All results below come from a machine-learned surrogate that estimates what the named method would give; none is a calculation or measurement. Some random noise has been added.

We consider the Pd (111)/tungsten carbide-type MoC (10$\bar{1}$0) stack with nitrogen at an areal density of 4.9 nm^-2 between the layers (remark: this method has passed no lab check, and failed one on pairs that react), for which the estimated r2SCAN+rVV10 work of separation after relaxation is 3.2 J/m^2.
At the estimated DFT-HSE06 level, the binding energy (neutral defects, positive = bound) for a substitutional tungsten impurity at the germanium site adjacent to a vacancy on the silicon sublattice in zinc-blende SiGe (modeled as an ordered alloy) is 2.0 eV.
If estimated DFT-HSE06 is used for Fe on Si's site next to Sb on Si's site in zinc-blende SiGe (F-43m, an ordered alloy), the resulting complex binding energy for neutral defects (> 0 is attractive) is 1.3 eV.
The table lists the estimated DFT-r2SCAN dopant segregation energy (best interface site relative to the semiconductor interior, negative if the interface is preferred) for an extra nickel atom between lattice sites at the SiGe (110) face beneath a layer of K (remark: an idealized interface) as -1.2 eV.
Question: For an interface between Ti$_{5}$Si$_{3}$ and SiGe (100) containing an extra hafnium atom between lattice sites (remark: an idealized interface), what is the dopant segregation energy (positive if the dopant prefers the semiconductor interior to every interface site) in estimated DFT-r2SCAN? Answer: -3.6 eV.
At the estimated DFT-r2SCAN level, the work of separation for the CuZn (110)/rock salt-type ZrN (001) interface with 0.38 ML of manganese (remark: not checked against measurements) is 2.6 J/m^2.
Note that the estimated DFT-r2SCAN relaxed work of separation (impurity left on the energetically preferred surface) for Os (0001) on ZrO$_{2}$ (101) (tetragonal zirconia type) with 4.4e14 atoms/cm² of hydrogen trapped beneath the film (remark: not checked against measurements) is 0.8 J/m^2.
Entry for one fluorine atom in an interstitial position located at the Ge (110)/EuSi$_{2}$ boundary (remark: an idealized interface): estimated DFT-r2SCAN segregation energy (best interface site versus semiconductor bulk, negative values favour pile-up) = -2.88 eV.
